Ga7Se6S6 in Pa-3; ML-hybrid DFT (HSE06); ion-clamped dielectric constant: 5.9
copper(II) sulfate (CuSO<sub>4</sub>) in Pnma, No. 62; ML-hybrid DFT (HSE06); ion-clamped dielectric constant: 3.1
Be<sub>5</sub>Si<sub>2</sub>Ge<sub>3</sub>N<sub>10</sub> in Fmm2, No. 42; ML-DFT (r2SCAN); r2SCAN electronic dielectric constant: 4.7
Rb4Na2Ta3Ag3S12 in Cmc21; ML-DFT (r2SCAN); r2SCAN electronic dielectric constant: 3.8
Sr<sub>3</sub>Gd<sub>4</sub>O<sub>9</sub> in R3, No. 146; ML-DFT (r2SCAN); r2SCAN electronic dielectric constant: 3.8
MgFeScF6 in P312; ML-hybrid DFT (HSE06); ion-clamped dielectric constant: 2.2
RbKPb2F6 in Amm2; ML-DFT (r2SCAN); ion-clamped dielectric constant: 2.6
Ga<sub>4</sub>Ge<sub>3</sub>O<sub>12</sub> in I-43d, No. 220; ML-DFT (r2SCAN); ion-clamped dielectric constant: 3.0
AgCrF<sub>4</sub> in P2<sub>1</sub>/c, No. 14; ML-hybrid DFT (HSE06); ion-clamped dielectric constant: 2.7
CuZn2O3 in C2/c; ML-hybrid DFT (HSE06); ion-clamped dielectric constant: 4.5
Pb<sub>4</sub>Sn<sub>2</sub>TaSbO<sub>13</sub> in P2<sub>1</sub>, No. 4; ML-DFT (r2SCAN); r2SCAN electronic dielectric constant: 5.3
orthorhombic TmGa4Sb3Pt3O21 in I222, No. 23; ML-hybrid DFT (HSE06); ion-clamped dielectric constant: 4.6